Machine-learning estimates, not calculations

| compound | symmetry | case | functional | remark | result |
|---|---|---|---|---|---|
| β-gallium(III) oxide | C2/m | substitutional B impurity at the Ga site adjacent to a substitutional Si impurity at the Ga site | ML-estimated HSE06 hybrid DFT | shallow levels aren't counted | transition level ε(+2/+1) measured from the VBM 0.38 eV |
| gallium nitride | - | N vacancy adjacent to interstitial Li | ML-estimated HSE06 hybrid DFT | shallow levels aren't counted | transition level ε(+2/+1) measured from the VBM 2.38 eV |
| monoclinic hafnia | P21/c | substitutional Na impurity at the Hf site adjacent to a substitutional Si impurity at the Hf site | ML-estimated HSE06 hybrid DFT | shallow levels aren't counted | transition level ε(−3/−4) measured from the VBM 5.53 eV |
| alpha-quartz SiO2 | P3221 | Ga on Si's site next to Sr on Si's site | estimated HSE06 hybrid DFT | shallow levels aren't counted | transition level ε(+2/+1) measured from the VBM 0.14 eV |
| theta-aluminum oxide | C2/m | antisite O on the Al sublattice adjacent to interstitial H | ML-HSE06 hybrid DFT | shallow levels aren't counted | transition level ε(+1/0) measured from the VBM 2.2 eV |
| monoclinic zirconium dioxide | - | substitutional Cd impurity at the Zr site adjacent to a substitutional N impurity at the O site | ML-HSE06 hybrid DFT | shallow levels aren't counted | transition level ε(+2/+1) measured from the VBM 1.99 eV |
| 4H-silicon carbide | - | substitutional As impurity at the C site adjacent to a substitutional S impurity at the C site | ML-predicted HSE06 hybrid DFT | shallow levels aren't counted | transition level ε(+3/+2) measured from the VBM 2.15 eV |
| disilicon dinitride oxide | Cmc21 | substitutional Ta impurity at the Si site adjacent to a Si vacancy | ML-HSE06 hybrid DFT | shallow levels aren't counted | transition level ε(+1/0) measured from the VBM 1.64 eV |